Machine-learning estimates, not calculations

I41/amd MoB(001) on Fm-3m DyH2(111) was studied in ML-predicted r2SCAN+rVV10, where its work per unit area to separate the interface into two free surfaces equals 2.6 J m-2. Fm3̄m SrTe(100) covered by P2₁/m TiS₃(101) was studied in ML-predicted r2SCAN+rVV10, where its work per unit area to separate the interface into two free surfaces equals 0.4 J m-2. I4̄2m Cu₂CdGeSe₄(001) covered by P4/mmm TiAl(001) was studied in ML-predicted r2SCAN+rVV10 (remark: this method failed a lab check: work of separation), where its work per unit area to separate the interface into two free surfaces equals 3.5 J m-2. Within ML-predicted r2SCAN+rVV10, P6₃/mmc K₃Bi(101̄0) covered by F4̄3m InAs(110) is found to have a work per unit area to separate the interface into two free surfaces of 0.5 J m-2.